According to ML-r²SCAN, the (011̄2) facet of chromium trioxide (space group R3̄m, #166) has an E_surf of 0.10 J/m^2.
According to ML-r²SCAN, the (011̄2) facet of TlLuO₃ (space group R3̄c, #167) has an E_surf of 1.01 J/m^2.
According to ML-r²SCAN, the (120) surface of SrY2Ge2Te (space group Pmmn) has an E_surf of 0.64 J/m^2.
According to ML-r2SCAN+rVV10, the (100) facet of C₁₀H₇F₂MnO₂ (space group P1̄, #2) has an E_surf of 0.11 J/m^2.
According to ML-r2SCAN+rVV10, the (001) facet of sodium carbide (space group C2/c, #15) has an E_surf of 0.37 J/m^2.
At the ML-r2SCAN+rVV10 level, the (001) facet of Ti₃Sb₄ (space group Pnma, #62) shows an E_surf of 0.90 J/m^2.
At the ML-r2SCAN+rVV10 level, the (101) facet of RuGaSb₄ (space group P2/m, #10) shows an E_surf of 0.85 J/m^2.
According to ML-r²SCAN, the (102) facet of Sr₃NF₃ (space group Pmc2₁, #26) has an E_surf of 0.59 J/m^2.
At the ML-r²SCAN level, the (0001) facet of AuY₃ (space group P6₃/mmc, #194) shows an E_surf of 0.99 J/m^2.
According to ML-r²SCAN, the (310) facet of CdY₂Ge₂ (space group P4/mbm, #127) has an E_surf of 1.17 J/m^2.
At the ML-r²SCAN level, the (130) surface of Sr3Cu3In (space group Cmcm) shows an E_surf of 0.63 J/m^2.
According to ML-r²SCAN, the (211) facet of MoCu₂Sc (space group F4̄3m, #216) has an E_surf of 1.58 J/m^2.